{"compound": "FeNi7Ge7O15", "space_group": "C2/c, monoclinic", "method": "ML-r2SCAN+U", "predicted band-gap energy [eV]": 1.5}
{"compound": "MnSb2O4", "space_group": "P42/mbc", "system": "(100) surface, from the bulk band edges", "method": "ML-DFT-r2SCAN", "VBM depth below vacuum [eV]": 5.7}
{"compound": "GaTa2O4", "space_group": "I-4m2, tetragonal", "method": "ML-DFT-HSE06", "predicted band-gap energy [eV]": 0.0}
{"compound": "Re3V deposited on amorphous ZrO2", "method": "ML-DFT-r2SCAN", "remark": "a learned potential made the glass; this method failed a lab check", "effective gate work function φm,eff [eV]": 4.1}
{"compound": "La3Hf4N4", "space_group": "P-3m1, trigonal", "method": "ML-DFT-r2SCAN", "remark": "without LO-TO splitting", "highest phonon wavenumber at q = 0 (without LO–TO splitting) [1/cm]": 524}
{"compound": "Y0.37Si0.33Ta0.3Ox glass", "method": "an ML model of a learned potential", "ρ_mass [g cm⁻³]": 5.2}
{"compound": "CaSc2N", "space_group": "P-3m1", "system": "(10-10) surface", "method": "ML-DFT-r2SCAN", "workfunction [eV]": 3.0}
{"compound": "(215) PdPt4Cu surface", "space_group": "P4/mmm, tetragonal", "method": "an ML model of the study of adsorption in HSE06+D4 (starting from r2SCAN's structures)", "energy change on hydrogen adsorption using the HSE06 hybrid functional with Grimme's D4 dispersion [eV]": -0.8}
{"compound": "Sn3NbOF11", "space_group": "P1, triclinic", "method": "ML-DFT-r2SCAN", "optical permittivity ε_opt": 2.9}
{"compound": "amorphous Si73Sc14Al13 oxynitride with 15% N", "method": "an ML model of a learned potential", "ρ_mass [g cm⁻³]": 2.6}
{"compound": "LaYInSbO7", "space_group": "Imma", "method": "ML-DFT-r2SCAN", "bulk elastic modulus [GPa]": 170}
{"compound": "Ti4MoNi", "space_group": "Imm2, orthorhombic", "method": "ML-DFT-r2SCAN", "ΔHf [eV/atom]": -0.1}
{"compound": "orthorhombic CaB2O4 (001) grown on cubic Li2Te (111)", "method": "ML-r2SCAN+rVV10 with HSE06 band edges", "valence band offset Ev(CaB2O4) − Ev(Li2Te) [eV]": -3.3}
{"compound": "MgBeAlCuSe4", "space_group": "I-4m2, tetragonal", "method": "ML-DFT-r2SCAN", "remark": "without LO-TO splitting", "highest phonon wavenumber at q = 0 (without LO–TO splitting) [1/cm]": 462}
{"compound": "K2UZrO6", "space_group": "Fm-3m, cubic", "method": "ML-DFT-HSE06", "predicted band-gap energy [eV]": 3.8}
{"compound": "Hf2TaNb5In2Sb6N", "space_group": "Amm2, orthorhombic", "method": "ML-DFT-r2SCAN", "Drude plasma frequency [eV]": 2.3}
{"compound": "SrSc2Ga3", "space_group": "Cmcm", "method": "ML-DFT-r2SCAN", "predicted band-gap energy [eV]": 0.0}
{"compound": "WIr deposited on amorphous HfO2", "method": "ML-DFT-r2SCAN", "remark": "a learned potential made the glass", "unrelaxed W_sep [J m⁻²]": 2.8}
{"compound": "Ta-doped Ti at 600 K", "method": "ML-DFT-r2SCAN", "GB segregation free energy [eV]": -0.2}
{"compound": "(021) Y3Co2Si7 surface", "space_group": "Cmmm, orthorhombic", "method": "ML-DFT-r2SCAN", "surface energy per unit area [J m⁻²]": 1.4}
{"compound": "β-Ga2O3 (010)/YNi5 interface", "method": "ML-r2SCAN with HSE06 band edges", "remark": "this method failed a lab check", "n-type SBH [eV]": 0.4}
{"compound": "(10-2) ScNb3O9 surface", "space_group": "P21, monoclinic", "system": "from the bulk band edges", "method": "ML-DFT-HSE06", "VBM depth below vacuum [eV]": 8.9}
{"compound": "Sn8Ge4Os3RuS16", "space_group": "C2/c, monoclinic", "method": "ML-DFT-r2SCAN", "optical permittivity ε_opt": 13}
{"compound": "Ti2Ni4SnAs3", "space_group": "P-4m2, tetragonal", "method": "ML-DFT-r2SCAN", "predicted band-gap energy [eV]": 0.0}
{"compound": "(210) Dy11Y5O24 surface", "space_group": "C2, monoclinic", "method": "ML-DFT-r2SCAN", "surface energy per unit area [J m⁻²]": 1.2}
{"compound": "LiPN2", "space_group": "I-42d, tetragonal", "method": "ML-HSE06+D3", "ΔHf [eV/atom]": -0.9}
{"compound": "hcp W", "system": "dilute germanium at a substitutional site", "method": "ML-r2SCAN+rVV10", "solution energy relative to the elemental solute [eV]": 1.2}
{"compound": "Ba9TiCo3B2C12", "space_group": "Amm2, orthorhombic", "method": "ML-DFT-r2SCAN", "bulk elastic modulus [GPa]": 61}
{"compound": "(201) SrPb3O4 surface", "space_group": "Cmmm, orthorhombic", "method": "ML-DFT-r2SCAN", "VBM depth below vacuum [eV]": 4.1}
{"compound": "TiNb3AlHg3O14", "space_group": "P42/m", "system": "(101) surface, from the bulk band edges", "method": "ML-DFT-HSE06", "VBM depth below vacuum [eV]": 7.7}
{"compound": "SrAl2Si2", "space_group": "I-42d, tetragonal", "method": "ML-DFT-HSE06", "predicted band-gap energy [eV]": 0.0}
{"compound": "Pd6SnGeSb", "space_group": "P-6, hexagonal", "method": "ML-DFT-r2SCAN", "Drude plasma frequency [eV]": 4.4}